Machine-learning estimates, not calculations

[surrogate r²SCAN+rVV10] P63/mmc Ru(0001) on P42/nmc HgI2(001) (remark: this method failed a lab check: work of separation): work per unit area to separate the interface into two free surfaces = 1.43 J/m²
[surrogate r²SCAN+rVV10] ZrO2(110) (P2_1/c)/CaCl2(010) (Pnnm) interface: work per unit area to separate the interface into two free surfaces = 0.74 J/m²
[surrogate r²SCAN+rVV10] I4/mcm CuAl2(211) on Cmcm TiSi2(001): work per unit area to separate the interface into two free surfaces = 2.41 J/m²
[surrogate r²SCAN+rVV10] film of Rh(001) on rock salt-structured TiC(001) (remark: this method has passed no lab check, and failed one on pairs that react): reversible work per unit area to separate the interface into two free surfaces = 3.8 J/m²
[surrogate r²SCAN+rVV10] CoGa3(111) (P4_2/mnm)/Cu3Al(100) (Pmmn) interface: work per unit area to separate the interface into two free surfaces = 2.36 J/m²
[surrogate r²SCAN+rVV10] V3B2(100) (P4/mbm)/Nb2Se9(010) (P-1) interface (remark: this method failed a lab check: work of separation): work per unit area to separate the interface into two free surfaces = 3.38 J/m²
[surrogate r²SCAN+rVV10] Fe(100) (Im-3m)/W5Si3(110) (I4/mcm) interface: work per unit area to separate the interface into two free surfaces = 4.53 J/m²
[surrogate r²SCAN+rVV10] film of Ga(010) on wolframite-structured MgWO4(−111) (remark: this method failed a lab check: a work of adhesion's change between two substrates): reversible work per unit area to separate the interface into two free surfaces = 0.67 J/m²
[surrogate r²SCAN+rVV10] Ti(0001) on TaC(001) (rock salt structure) (remark: this method has passed no lab check, and failed one on pairs that react): reversible work per unit area to separate the interface into two free surfaces = 3.95 J/m²
[surrogate r²SCAN+rVV10] TaSi2(10-10) (P6_422)/InSb(100) (F-43m) interface (remark: this method failed a lab check: work of separation): work per unit area to separate the interface into two free surfaces = 1.83 J/m²
[surrogate r²SCAN+rVV10] Ra(110) (Im-3m)/V2C(110) (Pbcn) interface: work per unit area to separate the interface into two free surfaces = 2.05 J/m²
[surrogate r²SCAN+rVV10] NbN(100) (Fm-3m)/Pt(100) (Fm-3m) interface: work per unit area to separate the interface into two free surfaces = 3.82 J/m²